Neural-network predictions for real and hypothetical materials.

InB$_{6}$Bi$_{4}$ (P-3); ML-DFT-HSE06; estimated band gap 0.0 eV
Ba$_{3}$GeS$_{5}$ (Fmm2); ML-DFT-HSE06; estimated band gap 3.3 eV
NaCaAsO$_{4}$ (P-1); ML-DFT-HSE06; estimated band gap 5.8 eV
Rb2CePuS4 (P2/m); ML-DD-r²SCANH with spin-orbit coupling; estimated band gap 2.5 eV
Cs6H2Br3Cl (C2/m); ML-DFT-HSE06; estimated band gap 4.3 eV
Fe$_{2}$NiSi$_{6}$ (Immm); ML-DFT-HSE06; estimated band gap 0.0 eV
DyVC$_{2}$ (I4/mmm); ML-DFT-HSE06 (remark: 4f levels left out); estimated band gap 0.0 eV
BaSnAs$_{2}$ (C2/c); ML-DD-r²SCANH with spin-orbit coupling; estimated band gap 1.4 eV